compound, symmetry, system, theory, remark, result
CaCu5O6, P42/mmc, -, ML-r²SCAN+U, without LO-TO splitting, highest zone-center phonon frequency 633 cm-1
BiTaO4 (bismuth orthotantalate), I41/a, O-site vacancy, ML-r²SCAN with HSE06 band edges, further charges may be stable, transition level above valence band (+1/0) 3.20 eV
CaI, P4/nmm, -, ML-r²SCAN+rVV10, -, plasma frequency 2.62 eV
Sr2Ca3Hf6TeO18, Cmcm, -, ML-DFT (r2SCAN), -, estimated band gap 2.17 eV
RaLa4Ti4O15, P-3c1, -, ML-DFT (r2SCAN), -, estimated band gap 3.13 eV
orthorhombic perovskite CaMnO3 (010) on top of orthorhombic ScAlN2 (010) [wurtzite (10-10)], -, -, ML-r²SCAN+rVV10 with HSE06 band edges, -, valence offset (film less substrate) -0.91 eV
Rh (metallic rhodium), P63/mmc, dilute-limit Sb incorporation, ML-DFT (r2SCAN), -, heat of solution from its element -0.45 eV
hexagonal Si3N4 (10-10) on top of orthorhombic CaH2 (011), -, -, ML-r²SCAN+rVV10 with HSE06 band edges, -, valence offset (film less substrate) 0.23 eV
Co2Ni4H2Pt11, P-31m, -, ML-hybrid DFT (HSE06), -, estimated band gap 0.00 eV
LiAgPuBr6, P-31c, -, ML-r²SCAN+rVV10, -, shear modulus 8.8 GPa
Sb (elemental antimony), R-3m, dilute-limit Al incorporation, ML-r²SCAN+rVV10, -, heat of solution from its element 0.34 eV
BaSe2 (barium diselenide), P63/mmc, -, ML-DFT (r2SCAN), -, electronic permittivity by r2SCAN 5.04